Calculated results with some random noise added

approximate HSE06 predicts that mobile interstitial Sb carrying total charge +1 in Si (Fd-3m) (diamond-cubic) (remark: In r2SCAN a form with the displaced host atom further from the guest, or the host further rearranged, lies up to 0.3 eV below the lowest compact form) has a migration barrier (in all three dimensions) of 1.31 eV.
approximate HSE06 gives a single H interstitial and Mg substituting for Al side by side in w-AlN a transition level above valence band (0/-2) of 4.28 eV.